IrGa₃ (Cmcm), (001) facet; ML-RPBE; ΔE_H (RPBE): -0.17 eV
YNa₂Te₃ (C2/m), (131̄) facet; an ML model of the study of adsorption in HSE06 (starting from r2SCAN's structures); E_ads of CO (HSE06): -0.43 eV
WRuZn (P4/nmm), (100) facet; ML-RPBE; ΔE_N (RPBE): -1.14 eV
Co₁₆Al₁₅B (R3m), (112̄6) facet; an ML model of the study of adsorption in HSE06+D4 (starting from r2SCAN's structures); energy of adsorption of OH from the D4-corrected HSE06 hybrid functional: -1.23 eV
Pt₅Ni (Cmmm), (131) facet; an ML model of the study of adsorption in HSE06+D4 (starting from r2SCAN's structures); O* adsorption energy ΔE_ads (hybrid DFT, HSE06+D4): 1.07 eV
Na₂NbSe₃ (P3̄1m), (112̄0) facet; an ML model of the study of adsorption in HSE06+D4 (starting from r2SCAN's structures); S* adsorption energy ΔE_ads (hybrid DFT, HSE06+D4): -0.34 eV
Hf₂CN (R3̄m), (101̄4) facet; an ML model of the study of adsorption in HSE06+D4 (starting from r2SCAN's structures); N* adsorption energy ΔE_ads (hybrid DFT, HSE06+D4): 0.30 eV
Ni3Si (Cmcm), (130) surface; an ML model of the study of adsorption in HSE06+D4 (starting from r2SCAN's structures); H* adsorption energy ΔE_ads (hybrid DFT, HSE06+D4): -0.89 eV
Nb3Pd (Pm-3n), (211) surface; an ML model of the study of adsorption in HSE06+D4 (starting from r2SCAN's structures); O* adsorption energy ΔE_ads (hybrid DFT, HSE06+D4): -2.93 eV
YCu₂Hf (Fm3̄m), (110) facet; an ML model of the study of adsorption in HSE06+D4 (starting from r2SCAN's structures); energy of adsorption of CO from the D4-corrected HSE06 hybrid functional: -2.83 eV
Sr4Pd3In (Pmm2), (001) surface; an ML model of the study of adsorption in HSE06 (starting from r2SCAN's structures); hybrid-DFT (HSE06) adsorption energy for *S: -2.27 eV
KAsTe₂ (C2), (111̄) facet; an ML model of the study of adsorption in HSE06 (starting from r2SCAN's structures); E_ads of CO (HSE06): -0.11 eV
Ga₂Ag₂Ge (P4/mbm), (201) facet; an ML model of the study of adsorption in HSE06 (starting from r2SCAN's structures); hybrid-DFT (HSE06) adsorption energy for *N: 0.81 eV
Ca₃Cu₂P₃Au (I4₁md), (110) facet; an ML model of the study of adsorption in HSE06+D4 (starting from r2SCAN's structures); energy of adsorption of OH from the D4-corrected HSE06 hybrid functional: -1.08 eV
alpha-SrSi₂, (211) facet; an ML model of the study of adsorption in HSE06+D4 (starting from r2SCAN's structures); energy of adsorption of OH from the D4-corrected HSE06 hybrid functional: -1.86 eV
GaBiO₂ (P6₃/mmc), (213̄0) facet; ML-RPBE; ΔE_H (RPBE): -0.16 eV
InMo₃N₅ (P4/mmm), (100) facet; an ML model of the study of adsorption in HSE06 (starting from r2SCAN's structures); hybrid-DFT (HSE06) adsorption energy for *H: -0.89 eV
DyPd₃As (Pm3̄m), (111) facet; an ML model of the study of adsorption in HSE06 (starting from r2SCAN's structures); E_ads of CO (HSE06): -1.25 eV
Ag₂AlBO₄ (I4̄), (100) facet; ML-DFT-r2SCAN; r2SCAN-calculated nitrogen adsorption energy ΔE_N: 1.79 eV
Ni₃Fe₆TeO₁₅ (R32), (101̄4) facet; ML-RPBE; ΔE_C (RPBE): 3.24 eV
CaLaPd₁₀ (Pmmm), (100) facet; ML-RPBE; ΔE_N (RPBE): 0.24 eV
ScSbS₃ (Pnma), (210) facet; an ML model of the study of adsorption in HSE06 (starting from r2SCAN+rVV10's structures); hybrid-DFT (HSE06) adsorption energy for *O: 1.33 eV
LaMgGe (Pnma), (001) facet; an ML model of the study of adsorption in HSE06+D4 (starting from r2SCAN's structures); H* adsorption energy ΔE_ads (hybrid DFT, HSE06+D4): -0.86 eV
Fe₂Co₃Pt (P6̄2m), (101̄0) facet; an ML model of the study of adsorption in HSE06+D4 (starting from r2SCAN's structures); S* adsorption energy ΔE_ads (hybrid DFT, HSE06+D4): -2.32 eV
Rb₃H₃As₂O₈ (P1), (101̄) facet; ML-DFT-r2SCAN; r2SCAN-calculated chlorine adsorption energy ΔE_Cl: 0.44 eV
CuY (P4/mmm), (112) facet; ML-RPBE; RPBE Ead(HCOO): -3.46 eV
Mg₂LaPtNi₂Mo₂O₁₂ (P2₁), (001) facet; an ML model of the study of adsorption in HSE06 (starting from r2SCAN's structures); E_ads of H₂O (HSE06): -1.07 eV
SnAsS (P3̄m1), (0001) facet; ML-RPBE; ΔE_H (RPBE): 0.83 eV
Ca₂CN₃ (I4/mmm), (001) facet; ML-RPBE; ΔE_S (RPBE): -0.60 eV
BiAlSn₆O₁₆ (C2/m), (100) facet; ML-RPBE; ΔE_O (RPBE): 3.21 eV
SeGe (F4̄3m), (331) facet; ML-RPBE; ΔE_O (RPBE): 0.83 eV
AgInSnS₄ (Imma), (031) facet; an ML model of the study of adsorption in HSE06+D4 (starting from r2SCAN's structures); S* adsorption energy ΔE_ads (hybrid DFT, HSE06+D4): 0.24 eV